These calculated values have been blurred a little, so none is exact.

What does approximate r2SCAN give for the E$_{b}$ (solute–vacancy, positive = attractive) of Si migration by the vacancy mechanism in Ru (P63/mmc, hcp, on Ru's site, paired with a vacancy of Ru)? about 0.37 eV.
In the case of the titanium–vacancy pair moving on the gold sublattice in gold (Au), the E$_{b}$ (solute–vacancy, positive = attractive) from approximate r2SCAN is 0.08 eV.
For the E$_{b}$ (solute–vacancy, positive = attractive) of Pt migration by the vacancy mechanism in Ru (P63/mmc, hcp, on Ru's site, paired with a vacancy of Ru), approximate r2SCAN yields 0.4 eV.
Q: What is the approximate r2SCAN E$_{b}$ (solute–vacancy, positive = attractive) for In migration by the vacancy mechanism in W (Im-3m, bcc, on W's site, paired with a vacancy of W)? A: 0.74 eV.
In approximate r2SCAN, the E$_{b}$ (solute–vacancy, positive = attractive) associated with the tungsten–vacancy pair moving on the ruthenium sublattice in elemental ruthenium (Ru) is 0.09 eV.
Using approximate r2SCAN, we find that the E$_{b}$ (solute–vacancy, positive = attractive) for Cu migration by the vacancy mechanism in Ru (P63/mmc, hcp, on Ru's site, paired with a vacancy of Ru) is 0.2 eV.
Note on the chromium–vacancy pair moving on the titanium sublattice in hexagonal titanium (Ti) (P6$_{3}$/mmc, No. 194, hcp): E$_{b}$ (solute–vacancy, positive = attractive) with approximate r2SCAN is 0.1 eV.
We report the approximate r2SCAN E$_{b}$ (solute–vacancy, positive = attractive) for the ruthenium–vacancy pair moving on the rhodium sublattice in elemental rhodium (Rh) as about 0.00 eV.
Within approximate r2SCAN, the E$_{b}$ (solute–vacancy, positive = attractive) for the vanadium–vacancy pair moving on the tantalum sublattice in cubic elemental tantalum (Ta) (Im$\bar{3}$m, No. 229, bcc) comes to about 0.2 eV.
We report the approximate r2SCAN E$_{b}$ (solute–vacancy, positive = attractive) for the ruthenium–vacancy pair moving on the titanium sublattice in hexagonal titanium (Ti) (P6$_{3}$/mmc, No. 194, hcp) as 0.2 eV.
For the indium–vacancy pair moving on the nickel sublattice in nickel (Ni), we find the approximate r2SCAN E$_{b}$ (solute–vacancy, positive = attractive) to be about 0.40 eV.
Using approximate r2SCAN, we find that the E$_{b}$ (solute–vacancy, positive = attractive) for the indium–vacancy pair moving on the copper sublattice in copper (Cu) is 0.36 eV.
The E$_{b}$ (solute–vacancy, positive = attractive) obtained with approximate r2SCAN for the aluminum–vacancy pair moving on the gold sublattice in gold (Au) is 0.2 eV.
What does approximate r2SCAN give for the E$_{b}$ (solute–vacancy, positive = attractive) of the rhenium–vacancy pair moving on the rhodium sublattice in elemental rhodium (Rh)? about 0.0 eV.
